| Crystal | Symmetry | System | Functional | Remark | Result |
|---|---|---|---|---|---|
| V14WMo intermetallic | #65 | - | ML-DFT-r2SCAN | - | bulk modulus B_0 182 GPa |
| melt-quenched amorphous Ba39Te35Se26 | - | - | ML-DFT-r2SCAN | a learned potential made the glass | ε(0) 18 |
| lanthanum orthotantalate (LaTaO4) | #141 | (112) slab | ML-DFT-r2SCAN | - | ionization potential 7.0 eV |
| Rh2Pt5 intermetallic | #166 | Pt diffusion via vacancies, path: the easiest | ML-r2SCAN on a learned potential's paths | - | E_m 1.3 eV |
| CuAl3As2Se2 | #115 | - | ML-HSE06, on the structure from r2SCAN+rVV10 | - | ε_∞ (HSE06) 7.1 |
| UH12C8O6 | #2 | (110) slab | ML-DFT-r2SCAN | - | r²SCAN ΔE_ads(H) 0.1 eV |
| Ruddlesden-Popper Ba2ZrS4 (001) contacted by η′-Cu6Sn5 (110) | - | - | ML-r2SCAN+rVV10 with HSE06 band edges | this method failed a lab check | n-type SBH -0.4 eV |
| melt-quenched amorphous 42.9In2O3-57.1SiO2 (mol%) | - | - | ML-r2SCAN+rVV10 | a learned potential made the glass | elastic modulus 89 GPa |